Estimates, from a fitted model

# ML-estimated elastic stiffness c_11 [GPa]; ML-estimated room-temperature thermal conductivity [W/(m K)]
Er2Mo2O7 is 307, 3.49
Ca₀.₀₇Cd₀.₉₃O is 202, 4.00
Zn0.2Sb0.8 is 77, 2.28
K₃LiCr₂O₈ is 52, 1.76
AlO is 210, 22.5
cubic Y₀.₂₈Zr₀.₇₂Fe₂ (Fd3̄m, no. 227) is 185, 13.0
IrSe is 259, 19.1
Ni₂RuGe is 232, 13.7
Gd₀.₀₃Y₀.₉₇B₅.₉ is 454, 39.2
PdCl₄ is 29.4, 3.26
cubic NiH₂ (Fm3̄m, no. 225) is 228, 41.6
Ho₀.₉₅Pr₀.₀₅O₂B₂C is 314, 5.4
DyAsS4 is 77, 2.11
Nd₄O₃ is 159, 9.6